Machine-learning estimates, not calculations

compound; functional; remark; result
NbN(10-11) (P-6m2)/InGaO3(0001) (P63/mmc) interface; ML-predicted r2SCAN+rVV10; this method failed a lab check: work of separation; work of separation per unit area 2.8 J/m²
Ni(111) deposited on monoclinic tungsten trioxide-structured WO3(001); ML-predicted r2SCAN+rVV10; this method failed a lab check: a work of adhesion's change between two substrates; interface separation energy 0.9 J/m²
IrGe(011) (Pnma)/Cu3Au(100) (Pm-3m) interface; ML-predicted r2SCAN+rVV10; -; work of separation per unit area 3 J/m²
Hf5Ge3(10-10) (P63/mcm)/TaN(100) (Fm-3m) interface; ML-predicted r2SCAN+rVV10; -; work of separation per unit area 3.3 J/m²